Surrogate-model predictions

The Y(Hf)–In(Hf) complex in baddeleyite-type hafnium oxide was studied in ML-estimated HSE06, where its Eb (positive if bound) for Fermi level at the host's own trapped hole's level equals 0.85 eV.
The Ti(Si)–Cl(C) complex in 4H-silicon carbide (P6₃mc, No. 186) was studied in ML-HSE06, where its Eb (positive if bound) for Cl(C)³⁺ + Ti(Si)⁰ -> (Cl(C)–Ti(Si))³⁺ equals 0.95 eV.